compound  symmetry  functional  result
RbPaOS2  P21/m  ML-r2SCAN+rVV10  Debye characteristic temperature from the first moment of the phonon spectrum 385 K
Y17CrW6O36  P1  ML-r2SCAN+U  estimated E_gap with SO coupling 1.60 eV